Machine-learning estimates, not calculations

trigonal Zr5Te6 (10-10)/α-SrBr2 (100); ML-r²SCAN+rVV10 (remark: this method failed a lab check: work of separation); work of separation (WoS): 0.8 J/m²
P41212 SiO2(100) on Fm-3m NaBr(110); ML-r²SCAN+rVV10; work of separation (WoS): 1.4 J/m²